compound; symmetry; method; η_max of an ideal 0.5 μm thick solar cell (direct transitions only) [%]
O20H16B14Ni; #2; ML-r2SCAN+rVV10 shifted to the HSE06 gap; 0.0
C5H4Br13Cu5N; #2; ML-r2SCAN+rVV10 shifted to the HSE06 gap; 24.2
Sr3Dy2O5Cl2; #139; ML-r2SCAN shifted to the HSE06 gap; 0.0
BaMoF6; P312; ML-r2SCAN+U shifted to the HSE06 gap; 0.6